crystal	space group	system	theory	result
Sc4AuAlC2	P-6m2	(11-20) surface	ML-RPBE	adsorption energy of atomic hydrogen at the GGA-RPBE level -0.86 eV
orthorhombic Bi<sub>4</sub>Ni<sub>3</sub>O<sub>10</sub>(010) surface	Cmce, #64	-	an ML model of the study of adsorption in HSE06+D4 (starting from r²SCAN's structures)	HSE06+D4 adsorption energy of oxygen 2.76 eV